Surrogate-model predictions

Task: estimate the estimated r2SCAN meta-GGA result for Cr diffusing interstitially in wurtzite BeO (q=+1).
Answer: migration barrier 1.38 eV

Task: estimate the estimated HSE06 hybrid DFT result for the Sn_{La}-Be_{i} complex in hexagonal La2O3 (remark: shallow levels aren't counted).
Answer: (+3/+1) thermodynamic transition level above the valence band edge 3.31 eV

Task: estimate the ML-estimated HSE06 hybrid DFT result for the As_{O}-V_{Al} complex in corundum (Al2O3).
Answer: association energy (positive means attraction) for neutral pair from neutral constituents 6.69 eV

Task: estimate the ML-predicted HSE06 hybrid DFT result for the C_{P}-F_{i} complex in InP.
Answer: association energy (positive means attraction) for neutral pair from neutral constituents 1.48 eV